formula; space group; theory; result
Ge1 In2 S1; I-42d; ML-r²SCAN+rVV10; m_h (∥ ab) 0.68 m_e
C10H10CdI4O2; C2/c; ML-r²SCAN+rVV10 shifted to the HSE06 gap; threshold energy for direct absorption of 1 per micrometer 3.12 eV
Co6 Mo4 Nb3 Pd10; Cm; ML-r²SCAN; degree of spin polarisation at the Fermi energy -10 %
Bi5 Mn2 O12; C2/m; ML-r²SCAN+U; E_ZPE 54.4 meV/atom
Al2 Si1 Ta5; Fmmm; ML-r²SCAN; imaginary part of the interband dielectric function at 2 eV 22.4
Cu1 Hf1 Pt1; I4mm; ML-r²SCAN; product of resistivity and mean free path 14.7 ×10⁻¹⁶ Ω m²
Br14 Cd6 Cl7 Cs3 K6; P-1; ML-r²SCAN; r2SCAN gap without SOC 3.50 eV
La4Al2Cu2Ag3SnRh2; Amm2; ML-r²SCAN; bulk modulus (K) 80 GPa
Ca2 Co3 Ge4 Pd1; P-4m2; ML-r²SCAN; solar absorptance of an opaque sample 41.2 %
Cl6 I1 Se1 Ta3; P3m1; ML-r²SCAN; r2SCAN gap without SOC 0.99 eV
Ag3 Al1 Ga2 Mg16; P4/mmm; ML-r²SCAN; mean imaginary part of the interband dielectric function from 800 to 2500 nm 55.6
Bi1 P1 Sb1; I-4; ML-r²SCAN+rVV10; minimum unscreened plasma energy over polarizations 1.33 eV
Nd3 O12 Ti4; Pnma; ML-r²SCAN+U; formation energy with SOC -3.56 eV/atom
CsBiCl14; P1; ML-r²SCAN+rVV10; estimated smallest direct gap including spin–orbit coupling (SOC) 2.50 eV
Eu1 K1 Na1 O5 Pa1; P4/nmm; ML-r²SCAN and HSE06; ionic permittivity 10.9
Au1 Y1 Zn4; P6/mmm; ML-r²SCAN; imaginary part of the interband dielectric function at 3 eV 11.1